Output of a DFT surrogate for materials that may not exist (not simulated directly).

Formula, Functional, Remark, Tensile modulus [GPa]
a-In₀.₇₁Si₀.₂₃Bi₀.₀₆O₁.₆₁₅, ML-r2SCAN+rVV10, a learned potential made the glass, 92
amorphous Si62B38 at 2.021 g/cm³, ML-r2SCAN+rVV10, a learned potential made the glass, 109
a-Hf₀.₇₂Ge₀.₁₇Y₀.₁₁O₁.₉₄₅, ML-r2SCAN+rVV10, a learned potential made the glass, 132
a-Si₀.₉₃Ba₀.₀₇OxNy (N/(N+O) = 0.19), ML-r2SCAN+rVV10, a learned potential made the glass, 85
a-Al₀.₅₅Li₀.₂₆Y₀.₁₅W₀.₀₄O₁.₃, ML-r2SCAN+rVV10, a learned potential made the glass, 111
Al₁₇Fe₅₁Mo₃₂ metallic glass, ML-r²SCAN, a learned potential made the glass; the modulus is about 15% above a fully relaxed glass's, 148
amorphous C53H38Si9 at 2.503 g/cm³, ML-r2SCAN+rVV10, a learned potential made the glass, 266
amorphous Al43H36N21 at 2.744 g/cm³, ML-r2SCAN+rVV10, a learned potential made the glass, 264
a-Ga₃₈Ge₅Se₄₄Te₁₃, ML-r2SCAN+rVV10, a learned potential made the glass, 36.3
amorphous Zr47Hf30Lu14Ni9 oxide, ML-r2SCAN+rVV10, a learned potential made the glass, 136
a-B₁₂C₆₇O₁₀Si₁₁ (2.525 g/cm3), ML-r2SCAN+rVV10, a learned potential made the glass, 254
amorphous Co60Fe20Al20, ML-r²SCAN, a learned potential made the glass; the modulus is about 15% above a fully relaxed glass's, 156
a-Ge₂₉Se₃₄Si₃₇, ML-r2SCAN+rVV10, a learned potential made the glass, 55
a-Ge₄₀S₄₆Te₁₄, ML-r2SCAN+rVV10, a learned potential made the glass, 24.0
a-Ge₄₃Sb₁₇Se₃₃Te₇, ML-r2SCAN+rVV10, a learned potential made the glass, 33.1
amorphous Nb53Co36Ti11 oxide, ML-r2SCAN+rVV10, a learned potential made the glass, 82
a-Ge₃₇S₄₉Si₁₄, ML-r2SCAN+rVV10, a learned potential made the glass, 28.3
amorphous Zn51W19Sn18In12 oxide, ML-r2SCAN+rVV10, a learned potential made the glass, 88
a-Zn₀.₆₄W₀.₂Ge₀.₁₆O₁.₅₆, ML-r2SCAN+rVV10, a learned potential made the glass, 69
a-La₀.₈₅Si₀.₁₅OxNy (N/(N+O) = 0.34), ML-r2SCAN+rVV10, a learned potential made the glass, 77
a-Ti₀.₈Al₀.₁Si₀.₁O₁.₉₅, ML-r2SCAN+rVV10, a learned potential made the glass, 118
a-Si₀.₆₇Mg₀.₁₃Y₀.₁₁B₀.₀₉OxNy (N/(N+O) = 0.13), ML-r2SCAN+rVV10, a learned potential made the glass, 89
a-Ge₁₇Sb₂₉Se₅₄, ML-r2SCAN+rVV10, a learned potential made the glass, 21.0
a-Hf₀.₄₆Ti₀.₃₁Ca₀.₂₃OxNy (N/(N+O) = 0.07), ML-r2SCAN+rVV10, a learned potential made the glass, 120